At the ML-DFT (r2SCAN) level, the interface between crystalline Ag$_3$Ti and a-ZrO$_2$, with 2 O/nm² at the interface (remark: a learned potential made the glass) shows an unrelaxed interfacial separation energy per unit area of 3.03 J/m2.
At the ML-DFT (r2SCAN) level, crystalline W3Zr on amorphous HfSiO4 with 4.5 O/nm² between them (remark: a learned potential made the glass) shows an unrelaxed interfacial separation energy per unit area of 1.98 J/m2.
At the ML-DFT (r2SCAN) level, AlIr on amorphous Al2O3 (remark: a learned potential made the glass) shows an unrelaxed interfacial separation energy per unit area of 2.13 J/m2.
According to ML-DFT (r2SCAN), the interface between Pt$_3$Ag and a-ZrO$_2$ (remark: a learned potential made the glass) has an unrelaxed interfacial separation energy per unit area of 1.21 J/m2.